# Values estimated by a neural network for possibly hypothetical materials

According to ML-r2SCAN meta-GGA, amorphous Cr59Si29Sn12 oxide (remark: a learned potential made the glass) has a static relative permittivity of 9.

At the ML-r2SCAN meta-GGA level, amorphous 71SiO₂·21.3Al₂O₃·5.2B₂O₃·2.6K₂O (remark: a learned potential made the glass) shows a static relative permittivity of 4.9.

According to ML-r2SCAN meta-GGA, amorphous Si75La16B9 oxynitride with 44% N (remark: a learned potential made the glass) has a static relative permittivity of 9.

According to ML-r2SCAN meta-GGA, amorphous 71.5HfO₂·21.2Nb₂O₅·7.3SiO₂ (remark: a learned potential made the glass) has a static relative permittivity of 19.

According to ML-r2SCAN meta-GGA, a-NbO₀.₉₇₆N₁.₀₁₆ (remark: a learned potential made the glass) has a static relative permittivity of 29.

According to ML-r2SCAN meta-GGA, amorphous 33.3Al₂O₃·43ZrO₂·14.8Ga₂O₃·8.9SiO₂ (remark: a learned potential made the glass) has a static relative permittivity of 13.

At the ML-r2SCAN meta-GGA level, amorphous B78Ca12Zr10 oxide (remark: a learned potential made the glass) shows a static relative permittivity of 6.3.

According to ML-r2SCAN meta-GGA, a-Ti₅₃N₄₇ (2.738 g/cm3) (remark: a learned potential made the glass) has a static relative permittivity of 17.

At the ML-r2SCAN meta-GGA level, amorphous B82Ni12W6 oxide (remark: a learned potential made the glass) shows a static relative permittivity of 4.5.

According to ML-r2SCAN meta-GGA, amorphous Zn79Sn12Hf9 oxide (remark: a learned potential made the glass) has a static relative permittivity of 14.

According to ML-r2SCAN meta-GGA, amorphous La56Co44 oxide (remark: a learned potential made the glass) has a static relative permittivity of 21.

According to ML-r2SCAN meta-GGA, amorphous 56La₂O₃·27.6TeO₂·8.6Al₂O₃·7.8Y₂O₃ (remark: a learned potential made the glass) has a static relative permittivity of 21.

According to ML-r2SCAN meta-GGA, amorphous 63PbO·21.2Al₂O₃·15.8BaO (remark: a learned potential made the glass) has a static relative permittivity of 15.

At the ML-r2SCAN meta-GGA level, amorphous 48.1SiO₂·31.7HfO₂·9.3Y₂O₃·10.9TiO₂ (remark: a learned potential made the glass) shows a static relative permittivity of 11.

According to ML-r2SCAN meta-GGA, amorphous Zn52W26Ta22 oxide (remark: a learned potential made the glass) has a static relative permittivity of 14.

According to ML-r2SCAN meta-GGA, amorphous Ti65Si19Nb16 oxide (remark: a learned potential made the glass) has a static relative permittivity of 20.

At the ML-r2SCAN meta-GGA level, a-Ga₀.₄₁Si₀.₂₅Sr₀.₂₁Lu₀.₁₃O₀.₈₄₁N₀.₄₅₃ (remark: a learned potential made the glass) shows a static relative permittivity of 12.

At the ML-r2SCAN meta-GGA level, a-Si₀.₉₃Al₀.₀₇O₁.₄₅₄N₀.₃₄₁ (remark: a learned potential made the glass) shows a static relative permittivity of 4.8.

According to ML-r2SCAN meta-GGA, amorphous 43.8SnO₂·37.9ZnO·18.3Ga₂O₃ (remark: a learned potential made the glass) has a static relative permittivity of 14.

At the ML-r2SCAN meta-GGA level, amorphous 69P₂O₅·25Al₂O₃·6Nb₂O₅ (remark: a learned potential made the glass) shows a static relative permittivity of 5.2.

According to ML-r2SCAN meta-GGA, a-Si₀.₇₂Al₀.₂₈O₀.₃₉₈N₀.₉₇₅ (remark: a learned potential made the glass) has a static relative permittivity of 8.

At the ML-r2SCAN meta-GGA level, amorphous 72.5SiO₂·25B₂O₃·2.5ZrO₂ (remark: a learned potential made the glass) shows a static relative permittivity of 3.7.

At the ML-r2SCAN meta-GGA level, a-Si₀.₇₅Ti₀.₁₃B₀.₀₆Mg₀.₀₆O₁.₀₃₆N₀.₅₈₃ (remark: a learned potential made the glass) shows a static relative permittivity of 7.3.

At the ML-r2SCAN meta-GGA level, amorphous La71Ta21Hf8 oxide (remark: a learned potential made the glass) shows a static relative permittivity of 24.

At the ML-r2SCAN meta-GGA level, amorphous Hf59Y23La18 oxide (remark: a learned potential made the glass) shows a static relative permittivity of 20.

According to ML-r2SCAN meta-GGA, amorphous Sc80Mg20 oxide (remark: a learned potential made the glass) has a static relative permittivity of 18.

According to ML-r2SCAN meta-GGA, amorphous Ge41Sb8Se46Te5 (remark: a learned potential made the glass) has a static relative permittivity of 22.

At the ML-r2SCAN meta-GGA level, amorphous 59.2TiO₂·18.3Al₂O₃·22.5HfO₂ (remark: a learned potential made the glass) shows a static relative permittivity of 20.

At the ML-r2SCAN meta-GGA level, amorphous Sb63In37 oxide (remark: a learned potential made the glass) shows a static relative permittivity of 15.

According to ML-r2SCAN meta-GGA, amorphous 48.9HfO₂·24.4MgO·11.1La₂O₃·15.6SiO₂ (remark: a learned potential made the glass) has a static relative permittivity of 17.

According to ML-r2SCAN meta-GGA, amorphous 76Lu₂O₃·24P₂O₅ (remark: a learned potential made the glass) has a static relative permittivity of 12.

According to ML-r2SCAN meta-GGA, amorphous Ti52Ba48 oxide (remark: a learned potential made the glass) has a static relative permittivity of 16.